ML estimates (not first-principles results).

Compound, Symmetry, Functional, Δn(λ → ∞)
UIn₆PbSe₁₀, "P1, No. 1", ML-r2SCAN+rVV10 shifted to the HSE06 gap, 0.090